The following values are all machine-learning estimates of the named functional's results, rather than calculations or measurements. Some random noise has been added.

For one Se atom in place of a host Si atom located at the Si(110)/PtTe2 boundary (remark: an idealized interface), estimated r2SCAN gives the interfacial segregation energy (energy at the preferred interface site, taking the semiconductor interior as zero) as -1.9 eV.
The estimated r2SCAN prediction for the segregation energy (negative when the best interface site is more stable than a site inside the semiconductor) of interstitial Li at the interface that Si(111) forms with ZrIr3 (remark: an idealized interface) is -1.2 eV.
Using estimated r2SCAN, we find that the interfacial dopant segregation energy for Ga on the Si sublattice sitting between the Er3Si5 film and the Si(110) surface (remark: an idealized interface) is about -0.53 eV.
The value we adopt for the estimated r2SCAN interfacial segregation energy (energy at the preferred interface site, taking the semiconductor interior as zero) of one H atom in an interstitial position at the Si(111) face beneath a layer of Nb6C5 (remark: an idealized interface) is -1.3 eV.
Based on estimated r2SCAN, the segregation energy (dopant energy at the best interface site minus that inside the semiconductor) for interstitial Cr at the buried interface of Pt-covered Ge(110) (remark: an idealized interface) is estimated at -3.1 eV.
We consider the S-on-Si substitution at the interface of SiGe(001) with an overlayer of Ni2Si (Co2Si type) (remark: an idealized interface), for which the estimated r2SCAN segregation energy per atom (most stable interface position minus a position inside the semiconductor) is -1.82 eV.
Note that the estimated r2SCAN interfacial segregation energy for the Rh/Si(001) interface with an extra Cr atom between lattice sites (remark: an idealized interface) is -1.3 eV.
Our estimated r2SCAN estimate of the solute segregation energy (energy with the dopant at its preferred interface site less that with it in the semiconductor) for an interstitial Mn atom at the interface between Ca and Si(001) (remark: an idealized interface) is -1.8 eV.
Next is the C-on-Ge substitution in the interfacial region of Rh (fcc)/Ge(001) (remark: an idealized interface), where estimated r2SCAN puts the interfacial segregation energy at 0.0 eV.
The estimated r2SCAN prediction for the interfacial segregation energy (energy at the preferred interface site, taking the semiconductor interior as zero) of the N-on-Si substitution at the interface of Sr on Si(001) (remark: an idealized interface) is -1.86 eV.
[estimated r2SCAN] The segregation energy (negative when the best interface site is more stable than a site inside the semiconductor) for a substitutional Se atom in the interfacial region of In (body-centred tetragonal)/Si(111) (remark: an idealized interface) is -2.0 eV.
In estimated r2SCAN, the dopant segregation energy (positive if the dopant prefers the semiconductor interior to every interface site) associated with the ZrGa2 (relaxed from COD 1522709)/Ge(001) interface with interstitial Zr (remark: an idealized interface) is -4.3 eV.
